# Estimates from a network trained on simulations for real and hypothetical materials (not calculations)

ML-r²SCAN gives the (0 1 1) face of ZrTi2Nb (space group Pmma, orthorhombic) a *OOH adsorption energy ΔE from r2SCAN of 1.38 eV. ML-r²SCAN gives the (1 0 2) face of TlCu4S3 (space group P4/mmm, tetragonal) an E_vac − EF of 4.95 eV. ML-r²SCAN predicts that the (11-20) surface of CaCuGe (space group P-6m2) has an E_vac − EF of 3.72 eV. ML-r2SCAN+rVV10 predicts that AgZnBSe3 (space group P21) has a conduction-band effective mass of 0.256 m₀. ML-r²SCAN gives the (103) surface of YAgSn2 (space group P4/mmm) an E_vac − EF of 3.89 eV. ML-r2SCAN+rVV10 gives PdRhBi2 (space group P-3m1, trigonal) an estimated energy band gap of 0.00 eV. ML-r²SCAN predicts that SrCeF6 (space group P222_1, orthorhombic) (remark: without LO-TO splitting) has a highest Γ-point phonon frequency of 496 cm-1. ML-r²SCAN gives a largely disordered LaRu/Al2O3 gate stack, with 7 O/nm² at the interface (remark: a learned potential made the glass; this method failed a lab check) an effective metal work function of 3.19 eV. ML-r²SCAN gives Zn2PN3 (space group P-1, triclinic) a static εr of 11.0. ML-r2SCAN with HSE06 band edges gives interstitial H in TmMoO4F (space group C2/m) (remark: further charges may be stable; 4f levels left out) an ε(0/−) − Ev of 4.97 eV. ML-r²SCAN predicts that V4Nb7 (space group P-1, triclinic) has a bulk modulus of 162 GPa. ML-r2SCAN, quasi-harmonic to first order predicts that La4Rh2Pd (space group I-42d, tetragonal) has a r²SCAN orientation-averaged coefficient of linear thermal expansion at room temperature of 11.2 ×10⁻⁶ K⁻¹. ML-r2SCAN+rVV10 with HSE06 band edges gives Fm-3m VH2(110) on Fm-3m NiO(100) (remark: this method failed a lab check) an n-SBH of 2.35 eV. ML-r²SCAN gives CsIr2B2 (space group P4/mmm) a room-temperature resistivity of 23.9 μΩ·cm. ML-r2SCAN and r2SCAN+rVV10 predicts that ordered Si0.75Ge0.25S2 (space group I4/m, tetragonal) has a static εr of 6.51. ML-r2SCAN+U gives the interchange of one Ca atom and one Na atom in Na2CaUF8 (space group I-4m2, tetragonal) (charge: 0) a formation energy of a pair of neighbouring anti-site defects of -0.07 eV. ML-r2SCAN with HSE06 band edges gives Ni3Ge on BAs(001) (remark: this method failed a lab check) an n-SBH of 1.41 eV. ML-r²SCAN predicts that ordered ZrGe1.5Si0.5 (space group P4/m, tetragonal) has a direction-averaged coefficient of linear thermal expansion (CLTE) at room temperature of 10.8 ×10⁻⁶ K⁻¹. an ML model of a dielectric-dependent hybrid + spin-orbit coupling predicts that PbHf0.25Ti0.75O3/Sr0.5Pb0.5HfO3 on BaHf0.25Ti0.75O3(001) (remark: this method failed a lab check) has a valence band discontinuity ΔEv (positive if higher in the first layer) of 0.10 eV. ML-r²SCAN gives Sr3Ca6Ga2CoO3 (space group I4/mmm, tetragonal) an ωp of 1.66 eV. an ML model of a learned potential predicts that non-crystalline SiAlScOxNy (Si:Al:Sc = 68:26:6, O:N = 83:17) has a mass density of 2.58 g/cc. ML-r2SCAN+U and HSE06 gives TiV2O6 (space group Pmn2_1, orthorhombic) a static εr of 81. ML-r²SCAN predicts that Zr7Bi9Sb7SO47 (space group P-1, triclinic) has an estimated energy band gap of 2.90 eV. ML-GGA-PBEsol predicts that the (0 1 0) face of Hf9Re3SiB5 (space group Ama2, orthorhombic) has an E_vac − EF of 3.83 eV.